Machine-learning estimates, not calculations

## zinc-blende SiGe, interstitial O atom adjacent to an interstitial C atom, alloy in an ordered configuration
ML-estimated DFT-HSE06 results
remark: shallow levels aren't counted
trap level E$_t$ − E$_v$ (+/0): 0.11 eV

## 2H-MoS$_2$ [P6$_3$/mmc, hexagonal], interstitial Fe atom adjacent to a N atom occupying a S lattice site
ML-predicted DFT-HSE06 results
binding energy (positive if bound) for neutral pair from neutral constituents: 1.9 eV

## zircon-type ZrSiO$_4$ [I4$_1$/amd, tetragonal], migration of the Ti interstitial, neutral
surrogate DFT-r2SCAN results
migration barrier: 0.41 eV

## diamond cubic Si [Fd$\bar{3}$m, cubic], interstitial N atom adjacent to an interstitial F atom
ML-predicted DFT-HSE06 results
binding energy (positive if bound) for ($\mathrm{F_{i}}$–$\mathrm{N_{i}}$)$^{0}$ formed from $\mathrm{F_{i}}^{+}$ + $\mathrm{N_{i}}^{-}$: 2.15 eV